Estimates from a network trained on simulations for possibly hypothetical materials (not simulated directly).

Formula	Space group	Method	Result
Pd2Ni intermetallic	Immm	ML-r²SCAN, from the Fermi surface	average plasma frequency 6.16 eV
BaCa2Mg9 intermetallic	R-3m	ML-r2SCAN	ω_p 3.80 eV
Ti3VMo	R3m	ML-r2SCAN	ω_p 2.93 eV
La4Ga3 intermetallic	P6/mmm	ML-r²SCAN, from the Fermi surface	average plasma frequency 3.26 eV
calcium iridium silicide Ca2IrSi2	C2/m	ML-r2SCAN	ω_p 2.86 eV
Sc2Zr intermetallic	C2/c	ML-r2SCAN	ω_p 2.43 eV
lanthanum palladium germanide La6PdGe3	P21/m	ML-r2SCAN	ω_p 1.28 eV
SrPdTiZn2 intermetallic	I-4m2	ML-r2SCAN	ω_p 2.62 eV
scandium rhenium carbide Sc12Re5C15	P63/mcm	ML-r2SCAN	ω_p 1.62 eV
La3Er3Si6SbIr	P63/mmc	ML-r²SCAN+rVV10	ω_p 2.26 eV
In2Hf4N3S3	C2/c	ML-r2SCAN	ω_p 3.34 eV
thorium nitride Th3N2	P-3m1	ML-r2SCAN	ω_p 3.99 eV
Y2Ni12P7	P-3	ML-r2SCAN	ω_p 2.15 eV
Mg5Zn2Co2Cu3Pd3	Amm2	ML-r2SCAN	ω_p 3.83 eV
YbY2Cr2Pd3 intermetallic	P-3	ML-r2SCAN	ω_p 2.11 eV
Lu2Ir5Au	Pbam	ML-r2SCAN	ω_p 3.89 eV